Estimates, from a fitted model

compound | ML-estimated formation enthalpy [eV/atom]
RbBi3 = -0.28
YbHO2 = -2.79
Gd5Ir3 = -0.69
Eu3Ni2 = -0.19
CdGe = 0.07
RbRhO2 = -1.26
K0.6Rb1.4O (R-3m) = -1.22
Cs2GaH6 = -0.26
Zn13Hf = -0.15
Mn2S = -0.52
Pt3As2S2 = -0.42
Be4Ge4SeS9 = -0.75
KSrN (Pnma) = -0.35
Au5Lu = -0.41
Sr2N3 = -0.61
C2SeRb2 = -0.41
Rb6Pd3B2Br12Cl6 = -1.31
CoO4Ba1.96Ca0.04 = -2.32
GeBi2S4 (R-3m) = -0.37
CuP6 = -0.09
Pt3Si2 = -0.65
LuIn2 = -0.49
CaTi2B3Cl3O8 = -2.76
LiH2SBr (Cmcm) = -0.83